Properties predicted by machine learning for materials that may not exist.

| crystal | space group | theory | heat capacity per unit mass at constant volume and 298 K [J g⁻¹ K⁻¹] |
|---|---|---|---|
| Mn2RhPt | P6/mmm | ML-DFT-r2SCAN | 0.231 |
| LiAlAs2O7 | #5 | ML-DFT-r2SCAN | 0.636 |
| Y4LiBiS8 | #160 | ML-r2SCAN+rVV10 | 0.390 |
| Li10Ca2Be3B5C5N5 | P-1 | ML-DFT-r2SCAN | 1.22 |
| Ge2MoF8 | #2 | ML-r2SCAN+U+rVV10 | 0.587 |
| Ba8Sc7AlB8Se32 | #44 | ML-DFT-r2SCAN | 0.309 |
| Zr4CuSi | #124 | ML-DFT-r2SCAN | 0.309 |
| NiMnFe4O8 | F-43m | ML-r2SCAN+U | 0.579 |
| TlPrS2 | R-3m | ML-r2SCAN+rVV10 | 0.234 |
| Ti5As4Te | #71 | ML-DFT-r2SCAN | 0.349 |
| PtSnS4 | #12 | ML-r2SCAN+rVV10 | 0.301 |
| Sr2Sb(ScO3)3 | #159 | ML-DFT-r2SCAN | 0.507 |
| Bi2ZnF12 | #2 | ML-r2SCAN+rVV10 | 0.444 |
| ZrBe12Cr | #187 | ML-DFT-r2SCAN | 0.929 |
| hafnium carbonate | #14 | ML-DFT-r2SCAN | 0.457 |
| Ba2CaScZnGaF14 | #2 | ML-DFT-r2SCAN | 0.562 |